These calculated values have been blurred a little, so none is exact

Formula & Symmetry & System & Method & Result \\
\hline
diamond cubic silicon & Fd$\bar{3}$m, #227 & nearest-neighbor Pt$_\text{Si}$–As$_\text{Si}$ pair & approximate HSE06 & pair binding energy (positive means attraction) for (As$_\text{Si}$-Pt$_\text{Si}$)$^{+1}$ formed from As$_\text{Si}^{+1}$ + Pt$_\text{Si}^{0}$ 0.61 eV \\
zinc-blende ZnSe & F-43m & vacancy of Se next to interstitial H & approximate HSE06 & pair binding energy (positive means attraction) for (V$_\text{Se}$-H$_\text{i}$)$^{+1}$ formed from V$_\text{Se}^{0}$ + H$_\text{i}^{+1}$ 2.36 eV \\
α-SnO & P4/nmm & F on O's site next to a vacancy of O & approximate HSE06 & pair binding energy (positive means attraction) for Fermi energy at the conduction band edge -0.1 eV \\
monoclinic ZrO2 & P21/c & C on O's site next to interstitial H & approximate HSE06 & pair binding energy (positive means attraction) for (C$_\text{O}$-H$_\text{i}$)$^{+1}$ formed from C$_\text{O}^{0}$ + H$_\text{i}^{+1}$ 2.3 eV \\